Neural-network predictions:

film of Sn(100) on SrHfO3(001) (orthorhombic perovskite structure)
functional: ML-r²SCAN+rVV10
remark: this method failed a lab check
work of interfacial separation per unit area: 0.83 J m-2

film of Mo(110) on RuO2(101) (rutile structure)
functional: ML-r²SCAN+rVV10
remark: this method failed a lab check
work of interfacial separation per unit area: 4.37 J m-2

AgMg(110) on SnO(001) (litharge structure)
functional: ML-r²SCAN+rVV10
remark: this method failed a lab check
work of interfacial separation per unit area: 0.67 J m-2

film of Ru(0001) on MgGa2O4(001) (spinel structure)
functional: ML-r²SCAN+rVV10
remark: this method failed a lab check
work of interfacial separation per unit area: 1.17 J m-2

Bi(0001) on BaO-ended BaZrO3(001) (cubic perovskite structure)
functional: ML-r²SCAN+rVV10
remark: this method failed a lab check
work of interfacial separation per unit area: 0.32 J m-2

film of Ni(111) on Pd2Si(11−21) (Fe2P structure)
functional: ML-r²SCAN+rVV10
remark: this method failed a lab check
work of interfacial separation per unit area: 3.62 J m-2

film of Re(0001) on AlPO4(10−12) (berlinite structure)
functional: ML-r²SCAN+rVV10
remark: this method failed a lab check
work of interfacial separation per unit area: 1.04 J m-2

Ni(111) on CaTiO3(001) (orthorhombic perovskite structure)
functional: ML-r²SCAN+rVV10
remark: this method failed a lab check
work of interfacial separation per unit area: 1.31 J m-2

Pt(111) on Nb2C(01−12) (anti-CdI2 structure)
functional: ML-r²SCAN+rVV10
remark: this method failed a lab check
work of interfacial separation per unit area: 4.60 J m-2

Ni(111) on ZnAl2O4(001) (spinel structure)
functional: ML-r²SCAN+rVV10
remark: this method failed a lab check
work of interfacial separation per unit area: 1.19 J m-2

film of Ca(001) on Pb-ended PbTiO3(100) (tetragonal perovskite structure)
functional: ML-r²SCAN+rVV10
remark: this method failed a lab check
work of interfacial separation per unit area: 1.25 J m-2

Pt(001) on MgGa2O4(001) (spinel structure)
functional: ML-r²SCAN+rVV10
remark: this method failed a lab check
work of interfacial separation per unit area: 1.13 J m-2

film of CuPd(110) on PbWO4(001) (scheelite structure)
functional: ML-r²SCAN+rVV10
remark: this method failed a lab check
work of interfacial separation per unit area: 0.84 J m-2

film of Sr(111) on Nb2O5(111) (B-type pentoxide structure)
functional: ML-r²SCAN+rVV10
remark: this method failed a lab check
work of interfacial separation per unit area: 2.14 J m-2

film of Bi(0001) on Pd2Si(11−21) (Fe2P structure)
functional: ML-r²SCAN+rVV10
remark: this method failed a lab check
work of interfacial separation per unit area: 1.12 J m-2

TiN(001) on LaB6(111) (calcium hexaboride structure)
functional: ML-r²SCAN+rVV10
remark: this method failed a lab check
work of interfacial separation per unit area: 1.20 J m-2

film of Re(0001) on TiSi2(010) (C54 structure)
functional: ML-r²SCAN+rVV10
remark: this method failed a lab check
work of interfacial separation per unit area: 4.31 J m-2

Rh(111) on TaN(11−20) (ε-TaN structure)
functional: ML-r²SCAN+rVV10
remark: this method failed a lab check
work of interfacial separation per unit area: 3.01 J m-2

film of Os(0001) on SnO2(100) (rutile structure)
functional: ML-r²SCAN+rVV10
remark: this method failed a lab check
work of interfacial separation per unit area: 2.21 J m-2

film of Pt(111) on ScB2(10−11) (aluminium diboride structure)
functional: ML-r²SCAN+rVV10
remark: this method failed a lab check
work of interfacial separation per unit area: 4.44 J m-2

film of AgMg(110) on La2SiO5(−101) (X1 oxyorthosilicate structure)
functional: ML-r²SCAN+rVV10
remark: this method failed a lab check
work of interfacial separation per unit area: 0.95 J m-2

Ta(110) on Mo2C(101) (ζ-Fe2N structure)
functional: ML-r²SCAN+rVV10
remark: this method failed a lab check
work of interfacial separation per unit area: 4.95 J m-2

film of AgMg(110) on WO3(010) (monoclinic tungsten trioxide structure)
functional: ML-r²SCAN+rVV10
remark: this method failed a lab check
work of interfacial separation per unit area: 1.50 J m-2

Ni(001) on TeO2(100) (paratellurite structure)
functional: ML-r²SCAN+rVV10
remark: this method failed a lab check
work of interfacial separation per unit area: 1.48 J m-2

La(001) on TaN(001) (rock salt structure)
functional: ML-r²SCAN+rVV10
remark: this method failed a lab check
work of interfacial separation per unit area: 2.20 J m-2

film of NiAl(110) on SrMoO4(001) (scheelite structure)
functional: ML-r²SCAN+rVV10
remark: this method failed a lab check
work of interfacial separation per unit area: 0.65 J m-2

film of Os(0001) on Zr-ended SrZrO3(010) (orthorhombic perovskite structure)
functional: ML-r²SCAN+rVV10
remark: this method failed a lab check
work of interfacial separation per unit area: 1.61 J m-2

film of Ni(001) on Si-ended Ti3SiC2(0001) (312 MAX structure)
functional: ML-r²SCAN+rVV10
remark: this method failed a lab check
work of interfacial separation per unit area: 4.77 J m-2

film of In(101) on BaO-ended BaTiO3(001) (cubic perovskite structure)
functional: ML-r²SCAN+rVV10
remark: this method failed a lab check
work of interfacial separation per unit area: 0.57 J m-2

film of Os(0001) on LaGaO3(120) (orthorhombic perovskite structure)
functional: ML-r²SCAN+rVV10
remark: this method failed a lab check
work of interfacial separation per unit area: 1.61 J m-2

film of Al(111) on RhSi(110) (FeSi structure)
functional: ML-r²SCAN+rVV10
remark: this method failed a lab check
work of interfacial separation per unit area: 2.29 J m-2

film of Sr(001) on TiO2-ended SrTiO3(001) (cubic perovskite structure)
functional: ML-r²SCAN+rVV10
remark: this method failed a lab check
work of interfacial separation per unit area: 2.02 J m-2